Estimates for ideal, clean interfaces

## Pm-3m TmIn3(100) on a Fd-3m NdPt2(110) substrate
ML-r²SCAN+rVV10 results
ideal work of separation (W_sep): 2.91 J/m2

## P4/mmm Sr2Nb5O9(001) on a Cmce LaOS(201) substrate
ML-r²SCAN+rVV10 results
remark: this method failed a lab check: work of separation
ideal work of separation (W_sep): 1.24 J/m2